Q: What does ML-r²SCAN + spin-orbit coupling give for Cs2SrTa2O7 (space group I4/mmm)?
A: The conduction-band spin splitting is 0.0 meV.

Task: estimate the ML-r²SCAN+rVV10 result for amorphous Hf49Zr38Ti13 oxide (remark: a learned potential made the glass).
Answer: avg. bond length 2.099 Å

Task: estimate the ML-DFT-r2SCAN result for ordered LaAl3.5In0.5 (space group P-4m2).
Answer: cohesive energy 3.92 eV per atom

Q: What does ML-r²SCAN+rVV10 give for BaSn2Eu4 (space group Cmcm)?
A: The predicted SOC-corrected band gap is 0.00 eV.

Task: estimate the ML-DFT-r2SCAN result for Ti3Zr3ZnBi2 (space group R3m).
Answer: C44 58.2 GPa

Task: estimate the ML-DFT-r2SCAN result for Ba12SrAg5 (space group Immm).
Answer: cohesive energy 2.36 eV per atom

Q: What does ML-r²SCAN+rVV10 give for B2 YAg(110) covered by hexagonal Mg(0001)?
A: The work function of Mg minus that of YAg is 0.40 eV.

Q: What does ML-r²SCAN shifted to the HSE06 gap give for BaBiBSe4 (space group P21/m)?
A: The optical birefringence at 589 nm is 0.39.

Task: estimate the ML-r²SCAN+rVV10 result for CaTm5Te6 (space group C2/m) (remark: 4f levels left out).
Answer: predicted SOC-corrected band gap 0.00 eV

Task: estimate the ML-r²SCAN+U result for Ba6Te3MoSe2O18 (space group Cm).
Answer: E(next same-spin CB) − E(lowest CB) 0.19 eV

Task: estimate the ML-DFT-r2SCAN result for ThCoGe3O10 (space group Pnma).
Answer: modulus of elasticity 269 GPa

Task: estimate the ML-DFT-r2SCAN result for dinickel phosphide (Ni2P) (space group P4/nmm).
Answer: Fermi velocity vF (rms) 3.57 ×10⁵ m/s